AlGaN2(0001) contacted by Ti2AlN
functional: ML-r²SCAN with HSE06 band edges
remark: this method failed a lab check
electron barrier: 1.67 eV

Ge(001) contacted by IrSn2
functional: ML-r²SCAN with HSE06 band edges
remark: this method failed a lab check
electron barrier: 0.69 eV

AlGaN2(0001) contacted by TiAl3
functional: ML-r²SCAN with HSE06 band edges
remark: this method failed a lab check
electron barrier: 1.18 eV

Ge(110) contacted by PdGe
functional: ML-r²SCAN with HSE06 band edges
remark: this method failed a lab check
electron barrier: 0.65 eV

O-terminated diamond(110) contacted by HfNi2Si2
functional: ML-r²SCAN with HSE06 band edges
remark: this method failed a lab check
electron barrier: 3.11 eV

Si(110) contacted by CrB, with Al segregated at the interface
functional: ML-r²SCAN with HSE06 band edges
remark: this method failed a lab check
electron barrier: 0.50 eV

Si(111) contacted by BeCu
functional: ML-r²SCAN with HSE06 band edges
remark: this method failed a lab check
electron barrier: 0.58 eV

β-Ga2O3(-201) contacted by VCoSi
functional: ML-r²SCAN with HSE06 band edges
remark: this method failed a lab check
electron barrier: -0.03 eV

diamond(001) contacted by PdCu
functional: ML-r²SCAN with HSE06 band edges
remark: this method failed a lab check
electron barrier: 4.31 eV

CoPt on AlAs(110)
functional: ML-r²SCAN with HSE06 band edges
remark: this method failed a lab check
electron barrier: 0.91 eV

Ti3Au on AlGaSb2(110)
functional: ML-r²SCAN with HSE06 band edges
remark: this method failed a lab check
electron barrier: 0.37 eV

4H-SiC(0001) contacted by Au3In
functional: ML-r²SCAN with HSE06 band edges
remark: this method failed a lab check
electron barrier: 1.57 eV

InAs(001) contacted by PtSn4
functional: ML-r²SCAN with HSE06 band edges
remark: this method failed a lab check
electron barrier: -0.37 eV

Ti2Cu3 on AlGaN2(000-1)
functional: ML-r²SCAN with HSE06 band edges
remark: this method failed a lab check
electron barrier: 1.49 eV

InP(001) contacted by Rh2Sn
functional: ML-r²SCAN with HSE06 band edges
remark: this method failed a lab check
electron barrier: 0.41 eV

c-BN(110) contacted by Hf2Ni
functional: ML-r²SCAN with HSE06 band edges
remark: this method failed a lab check
electron barrier: 3.25 eV